Task: estimate the ML-DFT-r2SCAN result for Cu2 Pd1 Zn3 (space group P4/mmm, No. 123).
Answer: density 9.1 g/cm³

Task: estimate the ML-DFT-r2SCAN result for Sc4Ti2PtZn (space group R-3m).
Answer: density 5.83 g/cm³

Task: estimate the ML-r2SCAN+rVV10 result for Cu3SeS2 (space group P63/mmc).
Answer: density 5.25 g/cm³

Q: What does ML-DFT-r2SCAN give for Hf3ZnFePt4 (space group P-6m2)?
A: The density is 16.0 g/cm³.